Rough figures, taken from calculations and perturbed at random.

The (1+/0) donor level above the valence band for F_i in α-quartz silica (P3_221, No. 154) (remark: F_i(+1) can rearrange into a lower defect; F_i can rearrange into a lower defect), according to approximate HSE06, is 0.8 eV.
The approximate r2SCAN number for the (1-/2-) double acceptor level above the valence band of the (C_O–Ta_Zr) defect complex in baddeleyite (zirconia) (remark: at or just beyond a band edge in HSE06) is about 4.74 eV.
Applied to the (V_O–V_Ti) defect complex in tetragonal strontium titanate (remark: sensitive to the host's soft mode; the perfect host can distort, which the reference lacks; the host may rearrange around v_O–v_Ti(+1)), approximate r2SCAN gives the (1+/2-) transition level above the valence band as 0.29 eV.
In approximate r2SCAN, the (0/1-) acceptor level above the valence band associated with the (Ca_Ga–Mg_Ga) defect complex in monoclinic gallium oxide is about 0.38 eV.
What does approximate r2SCAN give for the (1-/2-) double acceptor level above the valence band of the (B_C–B_Si) defect complex in 3C-silicon carbide? about 1.70 eV.
In this work, the (0/2-) transition level above the valence band for a vacancy of Cd next to a vacancy of Cd in zinc-blende CdTe (F-43m) (remark: v_Cd–v_Cd(0) can rearrange into a lower defect; the host may rearrange around v_Cd–v_Cd(0); v_Cd–v_Cd can rearrange into a lower defect) at the approximate r2SCAN level is 0.3 eV.
In the case of the (O_As–Sn_Ga) defect complex in GaAs (gallium arsenide), the (2+/0) transition level above the valence band from approximate HSE06 is -0.03 eV.
If approximate r2SCAN is used for La on Al's site next to Y on Al's site in α-Al2O3 (R-3c), the resulting (2+/1+) double donor level above the valence band is 0.02 eV.
The approximate PBE0 functional places the (0/2-) transition level above the valence band for the (H_i–H_i) defect complex in h-boron nitride at about 5.0 eV.
If approximate r2SCAN is used for the (V_Ga–H_i) defect complex in monoclinic InGaZnO4 (IGZO) (P2/m, No. 10, an ordered alloy) (remark: the host may rearrange around v_Ga–H_i(+1)), the resulting (1+/2-) transition level above the valence band is about -0.3 eV.
Result for the (As_Si–O_i) defect complex in low quartz (silica), approximate HSE06 level, (0/1-) acceptor level above the valence band: about 2.89 eV.
For Hf on Ga's site next to Li on Ga's site in beta-Ga2O3 (C2/m), the (0/1-) acceptor level above the valence band expected from approximate PBE0 is about 1.2 eV.
For the (1-/3-) transition level above the valence band of the (C_O–Cu_i) defect complex in alpha-quartz silica (P3_221, No. 154) (remark: the host may rearrange around C_O–Cu_i(-3); C_O–Cu_i(-3) may not be converged), approximate r2SCAN yields about 6.99 eV.
Within the approximate HSE06 approximation, the (2+/1+) double donor level above the valence band for the (La_Zr–Y_Zr) defect complex in m-zirconia (remark: the host may rearrange around La_Zr–Y_Zr(+2); the host may rearrange around La_Zr–Y_Zr(+1)) takes the value 0.31 eV.
